| Crystal | Space group | Functional | Average electron effective mass [m_0] |
|---|---|---|---|
| orthorhombic Ba$_2$MnZrS$_5$ | Cmc2$_1$ | ML-r2SCAN+rVV10 | 0.63 |
| orthorhombic Li$_2$TiN$_2$ | Ibca | ML-r2SCAN | 0.94 |
| trigonal KTlUBr$_6$ | P$\bar{3}$1c | ML-r2SCAN+U | 28 |
| monoclinic Rb$_3$Zn$_2$GaBi$_4$S$_{11}$ | C2/m | ML-r2SCAN+rVV10 | 0.44 |